- amorphous P–Si–Zr–O–N (16.9 at.% P, 12.9 at.% Si, 6.1 at.% Zr, 32.1 at.% O and 32.1 at.% N): ML-r²SCAN+rVV10 (remark: a learned potential made the glass) per-atom formation energy -1.87 eV per atom
- amorphous In76Hf17Lu7 oxide: ML-r²SCAN+rVV10 (remark: a learned potential made the glass) per-atom formation energy -2.29 eV per atom
- amorphous AsSbTeSe (atomic ratio As:Sb:Te:Se = 40:15:16:29): ML-r²SCAN+rVV10 (remark: a learned potential made the glass) per-atom formation energy 0.01 eV per atom
- amorphous SiB₀.₃₃₃ (2.301 g/cm3): ML-r²SCAN+rVV10 (remark: a learned potential made the glass) per-atom formation energy 0.32 eV per atom
- amorphous W–Mg–O (17.7 at.% W, 14.5 at.% Mg and 67.7 at.% O): ML-r²SCAN+rVV10 (remark: a learned potential made the glass) per-atom formation energy -2.51 eV per atom
- amorphous B–Ba–O (32.3 at.% B, 9.6 at.% Ba and 58.1 at.% O): ML-r²SCAN+rVV10 (remark: a learned potential made the glass) per-atom formation energy -2.77 eV per atom
- amorphous GeSbTeSe (atomic ratio Ge:Sb:Te:Se = 52:8:12:28): ML-r²SCAN+rVV10 (remark: a learned potential made the glass) per-atom formation energy -0.01 eV per atom
- amorphous Nb52La48 oxide: ML-r²SCAN+rVV10 (remark: a learned potential made the glass) per-atom formation energy -3.34 eV per atom
- amorphous Al–Hf–Si–O–N (30.7 at.% Al, 7.8 at.% Hf, 4.7 at.% Si, 28.4 at.% O and 28.4 at.% N): ML-r²SCAN+rVV10 (remark: a learned potential made the glass) per-atom formation energy -2.28 eV per atom
- amorphous Si–Ge–O (32 at.% Si, 1.3 at.% Ge and 66.7 at.% O): ML-r²SCAN+rVV10 (remark: a learned potential made the glass) per-atom formation energy -2.92 eV per atom
- amorphous Ti–B–Ca–O (19.9 at.% Ti, 10.1 at.% B, 7.5 at.% Ca and 62.5 at.% O): ML-r²SCAN+rVV10 (remark: a learned potential made the glass) per-atom formation energy -3.14 eV per atom
- amorphous ZnTeSe (atomic ratio Zn:Te:Se = 5:34:61): ML-r²SCAN+rVV10 (remark: a learned potential made the glass) per-atom formation energy 0.04 eV per atom
- amorphous Al–Nb–Hf–Ti–O (15.3 at.% Al, 6.9 at.% Nb, 6.6 at.% Hf, 5.9 at.% Ti and 65.3 at.% O): ML-r²SCAN+rVV10 (remark: a learned potential made the glass) per-atom formation energy -3.25 eV per atom
- amorphous Si–B–O–N (24.9 at.% Si, 14.6 at.% B, 38.1 at.% O and 22.4 at.% N): ML-r²SCAN+rVV10 (remark: a learned potential made the glass) per-atom formation energy -2.05 eV per atom
- amorphous Al–La–Si–Zr–O–N (28.9 at.% Al, 4.8 at.% La, 3.2 at.% Si, 3.2 at.% Zr, 52.7 at.% O and 7.2 at.% N): ML-r²SCAN+rVV10 (remark: a learned potential made the glass) per-atom formation energy -3.06 eV per atom
- amorphous Hf–Ba–O (32.2 at.% Hf, 1.7 at.% Ba and 66.1 at.% O): ML-r²SCAN+rVV10 (remark: a learned potential made the glass) per-atom formation energy -3.72 eV per atom
- amorphous ZrWBP (atomic ratio Zr:W:B:P = 76:12:7:5): ML-r2SCAN (remark: a learned potential made the glass) per-atom formation energy -0.07 eV per atom
- amorphous Te50La27Hf23 oxide: ML-r²SCAN+rVV10 (remark: a learned potential made the glass) per-atom formation energy -2.39 eV per atom
- amorphous CoGeAs (atomic ratio Co:Ge:As = 72:15:13): ML-r²SCAN+rVV10 (remark: a learned potential made the glass) per-atom formation energy 0.01 eV per atom
- amorphous Al–Si–La–O–N (18.3 at.% Al, 14.2 at.% Si, 8.1 at.% La, 41.5 at.% O and 17.8 at.% N): ML-r²SCAN+rVV10 (remark: a learned potential made the glass) per-atom formation energy -2.65 eV per atom
- amorphous Ta–Sr–Ti–O (22.1 at.% Ta, 5.7 at.% Sr, 3.8 at.% Ti and 68.5 at.% O): ML-r²SCAN+rVV10 (remark: a learned potential made the glass) per-atom formation energy -3.15 eV per atom
- amorphous Al–Si–Y–O–N (14.9 at.% Al, 14 at.% Si, 12.4 at.% Y, 38.2 at.% O and 20.5 at.% N): ML-r²SCAN+rVV10 (remark: a learned potential made the glass) per-atom formation energy -2.63 eV per atom
- amorphous Hf–Al–O–N (25.9 at.% Hf, 15.9 at.% Al, 23.3 at.% O and 34.9 at.% N): ML-r²SCAN+rVV10 (remark: a learned potential made the glass) per-atom formation energy -2.33 eV per atom
- amorphous Si–Al–B–O (24.6 at.% Si, 8.1 at.% Al, 2.5 at.% B and 64.9 at.% O): ML-r²SCAN+rVV10 (remark: a learned potential made the glass) per-atom formation energy -2.96 eV per atom
- amorphous C59Al36La5 oxynitride with 60% N: ML-r²SCAN+rVV10 (remark: a learned potential made the glass) per-atom formation energy -1.59 eV per atom
- amorphous Si–Ti–O (21.7 at.% Si, 11.7 at.% Ti and 66.7 at.% O): ML-r²SCAN+rVV10 (remark: a learned potential made the glass) per-atom formation energy -3.05 eV per atom
- amorphous Al–Si–Hf–O–N (16.1 at.% Al, 13.8 at.% Si, 8.4 at.% Hf, 48.1 at.% O and 13.6 at.% N): ML-r²SCAN+rVV10 (remark: a learned potential made the glass) per-atom formation energy -2.76 eV per atom
- amorphous Zn–In–Sn–O (18.5 at.% Zn, 15.6 at.% In, 8 at.% Sn and 57.9 at.% O): ML-r²SCAN+rVV10 (remark: a learned potential made the glass) per-atom formation energy -1.69 eV per atom
- amorphous Sb26S24Ga50: ML-r²SCAN+rVV10 (remark: a learned potential made the glass) per-atom formation energy -0.23 eV per atom
- amorphous AgAsSe (atomic ratio Ag:As:Se = 48:33:19): ML-r²SCAN+rVV10 (remark: a learned potential made the glass) per-atom formation energy 0.09 eV per atom
- amorphous Mg97H3 at 2.354 g/cm³: ML-r²SCAN+rVV10 (remark: a learned potential made the glass) per-atom formation energy 0.16 eV per atom
- amorphous Ga–Ge–Zn–In–O (18 at.% Ga, 12.6 at.% Ge, 4.2 at.% Zn, 3.4 at.% In and 61.7 at.% O): ML-r²SCAN+rVV10 (remark: a learned potential made the glass) per-atom formation energy -1.84 eV per atom